Approximate values from a learned model for materials that may not exist (not first-principles results).

When MnGe4S8 (#194) is calculated with ML-DFT-r2SCAN, the hole mass is 2.00 m_e.
When NaC3N2H12 (Pbcn) is calculated with ML-DFT-r2SCAN, the hole mass is 6.1 m_e.
We ran ML-r2SCAN+U on Pb3ZrTi2O9 (#25) and found that its hole mass is 0.61 m_e.
When TlCe(CO3)2 (#15) is calculated with ML-r2SCAN+U, the hole mass is 48 m_e.
When Ni2Mg3As(PO4)6 (#1) is calculated with ML-r2SCAN+U, the hole mass is 10.2 m_e.
We ran ML-r2SCAN+rVV10 on K4Cd2SbPH2 (#3) and found that its hole mass is 1.19 m_e.
We ran ML-r2SCAN+U on CaLa2CoO6 (#2) and found that its hole mass is 4.1 m_e.
When CaInF5 (#71) is calculated with ML-DFT-r2SCAN, the hole mass is 4.0 m_e.
When C9H10Cl2CuAs2 (P-1) is calculated with ML-r2SCAN+rVV10, the hole mass is 14.2 m_e.
We ran ML-r2SCAN+rVV10 on YAgSnSe3 (#156) and found that its hole mass is 0.53 m_e.
When La3GaP4 (#10) (carriers: holes) is calculated with ML-HSE06 with spin-orbit coupling where it matters, averaged at 300 K, the mean hole mass in HSE06 is 0.48 mₑ.
We ran ML-DFT-r2SCAN on Na2TeGe2Cl4 (#12) and found that its hole mass is 0.50 m_e.
When PtAs2S6 (#5) is calculated with ML-r2SCAN+rVV10, the hole mass is 1.32 m_e.
When Sr3Ca3Mn4Si3Ge3O24 (#156) is calculated with ML-r2SCAN+U, the hole mass is 5.4 m_e.
We ran ML-r2SCAN+U+rVV10 on Fe2PuBr8 (Cm) and found that its hole mass is 11.7 m_e.
We ran ML-r2SCAN+rVV10 on KCrO3(IO3) (P63cm) and found that its hole mass is 10.3 m_e.
We ran ML-HSE06 with spin-orbit coupling where it matters, averaged at 300 K, over all directions on CdSc2Te4 (#227) and found that its mean hole mass in HSE06 is 0.43 mₑ.
We ran ML-r2SCAN+rVV10 on Rb2CaTiSe4 (P2/m) and found that its hole mass is 0.60 m_e.
We ran ML-DFT-r2SCAN on TiGeO4 (#13) and found that its hole mass is 2.14 m_e.
When Pb2SnF8 (#12) is calculated with ML-DFT-r2SCAN, the hole mass is 2.56 m_e.
We ran ML-r2SCAN+U on RbTl3Fe2F8 (#2) and found that its hole mass is 29.4 m_e.
When CaCl2·H2O (Pnma) is calculated with ML-r2SCAN+rVV10, the hole mass is 2.28 m_e.
When zircon-type PbThV2O8 (#119) is calculated with ML-DFT-r2SCAN, the hole mass is 1.47 m_e.
We ran ML-DFT-r2SCAN on BaY2TiO6 (#62) and found that its hole mass is 3.11 m_e.